Estimated by a model fitted to DFT

monoclinic ZrO2, one La atom in place of a host Zr atom paired with one Fe atom in place of a host Zr atom at nearest-neighbour distance; estimated HSE06; binding energy associated with Fe_Zr(-2) + La_Zr(-1) → Fe_Zr–La_Zr(-3) -0.12 eV
monoclinic HfO2, As_O substitutional defect paired with F occupying one O site at nearest-neighbour distance; surrogate HSE06; Fermi-level-dependent binding energy at mid-gap 0.57 eV
θ-Al2O3, Al-site Nb with an adjacent Al vacancy in charge state -1; ML-predicted HSE06; migration barrier 2.8 eV